Machine-learning estimates, not calculations

Compound	Space group	Case	Method	Result
cubic TiN	Fm-3m, #225	N-vacancy-assisted migration of N-site Au, rock-salt	surrogate DFT (r2SCAN)	migration barrier 3.61 eV
zinc-blende CdTe	-	P(Te)-Se(Te) complex	ML-estimated hybrid DFT (HSE06)	E_bind (P(Te)• + Se(Te)× -> (P(Te)-Se(Te))•, positive means attraction) 0.17 eV